At the ML-HSE06 with spin-orbit coupling where it matters, averaged at 300 K, over all directions level, Cu3Ga3Si5Te8S4 (I-4) (carriers: holes) shows a mean hole mass in HSE06 of 0.66 mₑ.

At the ML-HSE06 + SOC level, the GaAs–AlP0.6875As0.3125 heterointerface (substrate: GaP(001)) (remark: this method failed a lab check) shows an electron barrier from the first layer into the second of -0.53 eV.

At the ML-r2SCAN level, Sc3Be6Al3Si6Ir11 (Cmcm) shows a bulk modulus of 211 GPa.

According to ML-r2SCAN, the (20-1) facet of Ba2PdBi2 (C2/m) has a work function of 2.68 eV.

According to an ML model of a dielectric-dependent hybrid + SOC, the β-Al1.25In0.25Ga0.5O3–β-In0.5Al1.5O3 heterointerface (substrate: β-Ga2O3(010)) (remark: this method failed a lab check) has a hole barrier from the first layer into the second of 0.09 eV.

According to ML-RPBE, the (10-1) surface of Ga2Fe3Ag2BiIr4 (P2) has an adsorption energy of H by RPBE of -0.41 eV.

At the ML-r2SCAN level, Ca3La5Zn2Cr5O20F15 (C2/c) shows a formation energy of -3.12 eV per atom.

At the ML-r2SCAN level, a-Al31.9Mg11.7B1.3O42.5N12.7 (remark: a learned potential made the glass) shows a static dielectric constant of 9.0.

According to ML-r2SCAN+U+rVV10, Mn13V2I24 (P-31c) has a bulk modulus of 22.4 GPa.

At the ML-r2SCAN+rVV10 level, Sb10S3 (R-3m) shows a formation energy of -0.07 eV per atom.

According to ML-r2SCAN with HSE06 band edges, a Tb-on-La substitution in SrLa2O4 (Fd-3m) (under the most favorable growth conditions for the defect) (remark: further charges may be stable) has a formation energy with Fermi level in mid gap of 0.20 eV.

At the ML-r2SCAN level, Ti10Al3Ga2Cu6Pd9 (P-3m1) shows a predicted band gap of 0.00 eV.